Tl2InGaBr4 in P2/m by ML-r²SCAN+rVV10 → effective mass of holes 0.32 mₑ
MgSe in F4̄3m, no. 216 by ML-r²SCAN+rVV10 → effective mass of holes 1.3 mₑ
Cd₃Mg₄Sr₃P₈ in C2/m, no. 12 by ML-r²SCAN → effective mass of holes 0.6 mₑ
Nb₂Ti₂O₉ in Pmmn, no. 59 by ML-r²SCAN → effective mass of holes 4 mₑ
CuAl₄LiSe₃S₄ in C2, no. 5 by ML-r²SCAN, averaged at 300 K, over all directions → average effective mass of holes 3 mₑ
Rh₃BiS₆ in P3̄1c, no. 163 by ML-r²SCAN+rVV10 → effective mass of holes 0.9 mₑ
PtMn₂O₆ in P2₁2₁2, no. 18 by ML-r²SCAN+U → effective mass of holes 5 mₑ
NaSr2MnH6 in Fm-3m by ML-r²SCAN → effective mass of holes 18 mₑ
AlZn₂Cd₂LiS₆ in P2₁, no. 4 by ML-r²SCAN+rVV10 → effective mass of holes 1.4 mₑ
CuNpSe2 in P21/c by ML-r²SCAN → effective mass of holes 1.1 mₑ
ZrY₃Li₃S₈ in R3̄m, no. 166 by ML-r²SCAN → effective mass of holes 1.0 mₑ
GdSrO₃ in R3, no. 146 by ML-r²SCAN, without spin-orbit coupling, averaged at 300 K, over all directions → average effective mass of holes 6 mₑ
Cs₅AsC₄S₁₂ in P1̄, no. 2 by ML-r²SCAN+rVV10 → effective mass of holes 8 mₑ
CdK₂NH in P2₁/m, no. 11 by ML-r²SCAN → effective mass of holes 4 mₑ
Al₄MnNa₂GeO₁₆ in P1̄, no. 2 by ML-r²SCAN+U → effective mass of holes 7 mₑ
SnH₆Y₂OSF₂ in P1̄, no. 2 by ML-r²SCAN+rVV10 → effective mass of holes 1.2 mₑ
Al₃YCaO₇ in Cmm2, no. 35 by ML-r²SCAN → effective mass of holes 4 mₑ
BaC₃P₃O₉NH₁₀ in P1̄, no. 2 by ML-r²SCAN → effective mass of holes 13 mₑ
Zn₂SiON₂ in I4̄m2, no. 119 by ML-HSE06 with spin-orbit coupling where it matters, averaged at 300 K, over all directions → average hole effective mass (HSE06) 1.2 mₑ
YAgSe₂ in R3̄m, no. 166 by ML-r²SCAN+rVV10 → effective mass of holes 0.5 mₑ
Sn3Ge2As10Se20 in F222 by ML-r²SCAN+rVV10 → effective mass of holes 1.1 mₑ
GaMgAgS₃ in I4̄2d, no. 122, carriers: holes by ML-HSE06 with spin-orbit coupling where it matters, averaged at 300 K, over all directions → average hole effective mass (HSE06) 1.6 mₑ
Ba3WO6 in I41/a by ML-r²SCAN+U → effective mass of holes 6 mₑ
ordered SrZr₀.₂₅Ti₀.₇₅O₃ in Pmmm, no. 47 by ML-r²SCAN → effective mass of holes 2.3 mₑ
V4SiGeO12 in P1 by ML-r²SCAN+U → effective mass of holes 9 mₑ
Mg₂CaSr₃AsN₃ in Cmc2₁, no. 36 by ML-r²SCAN+rVV10 → effective mass of holes 0.9 mₑ
ordered CsAl₀.₈₇₅Ga₀.₁₂₅ZnAs₂ in Amm2, no. 38 by ML-r²SCAN+rVV10 → effective mass of holes 0.8 mₑ
Zr₅MgBa₄O₁₅ in P4/mmm, no. 123 by ML-r²SCAN → effective mass of holes 2.4 mₑ
Ge₂VPu₃O₁₂ in R3̄m, no. 166 by ML-r²SCAN → effective mass of holes 7 mₑ
Cs2Rb4Sc6As6O3 in P1 by ML-r²SCAN → effective mass of holes 1.2 mₑ
KRb3F6 in Fm-3m by ML-r²SCAN → effective mass of holes 12 mₑ
VHgAgO₄ in C2, no. 5 by ML-r²SCAN → effective mass of holes 2.5 mₑ